README: all listed values are machine-learned estimates of what the stated method would give and should not be cited as calculations or measurements. Some random noise has been added.

For a substitutional Zn atom sitting between the Er5Si3 film and the Ge(001) surface (remark: an idealized interface), we find the surrogate r2SCAN interface segregation energy to be about -1.0 eV.
Surrogate r2SCAN | the amorphous La0.6Al0.4O1.5/Ge(001) heterointerface hosting one N atom in place of a host Ge atom (remark: an idealized interface; a learned potential made the glass) | interfacial dopant segregation energy | -1.2 eV
The surrogate r2SCAN prediction for the segregation energy (minimum dopant energy over interface sites minus its energy within the semiconductor) of Ru at an interstitial site at the boundary between Ge(111) and a film of TiSi (FeB type) (remark: an idealized interface) is -2.38 eV.
Based on surrogate r2SCAN, the segregation energy (minimum dopant energy over interface sites minus its energy within the semiconductor) for one H atom in an interstitial position at the AuGa/SiGe(110) interface (remark: an idealized interface) is estimated at -1.6 eV.
Property: dopant segregation energy (positive if the dopant prefers the semiconductor interior to every interface site); system: a single Pt interstitial at the interface that Si(001) forms with ScGe (remark: an idealized interface); surrogate r2SCAN value: -2.22 eV.
The surrogate r2SCAN functional places the interface segregation energy (lowest-energy interface site minus semiconductor bulk site) for S on the Si sublattice at the interface of SiGe(110) with an overlayer of Ir (remark: an idealized interface) at about -2.2 eV.
The entry for VIr3 on SiGe(110) with a single Ru interstitial at the interface (remark: an idealized interface) records the surrogate r2SCAN segregation energy (best interface site versus semiconductor bulk, negative values favour pile-up) as about -1.65 eV.
Modelling Zn occupying one Si site at the Si(111) face beneath a layer of YGe (remark: an idealized interface) with surrogate r2SCAN, one finds that the interface segregation energy (referenced to the dopant inside the semiconductor, negative if the best interface site attracts it) is about -2.12 eV.
The table lists the surrogate r2SCAN segregation energy (negative when the best interface site is more stable than a site inside the semiconductor) for a single Cl interstitial at the interface between Zr3In (relaxed from COD 1539279) and Si(001) (remark: an idealized interface) as -4.8 eV.
Within surrogate r2SCAN, the segregation energy per atom (most stable interface position minus a position inside the semiconductor) for the amorphous Al2O3/Si(001) interface with Mg at a site normally held by Si (remark: an idealized interface; a learned potential made the glass) comes to about -2.3 eV.
For substitutional C on the Ge site at the Rh (fcc)/Ge(110) interface (remark: an idealized interface), we find the surrogate r2SCAN bulk-to-interface transfer energy (dopant energy at the best interface site minus that in the semiconductor) to be about -0.6 eV.
Evaluating the interface segregation energy (referenced to the dopant inside the semiconductor, negative if the best interface site attracts it) for interstitial Ti placed at the In-on-Si(111) interface (remark: an idealized interface) with surrogate r2SCAN gives about -0.41 eV.
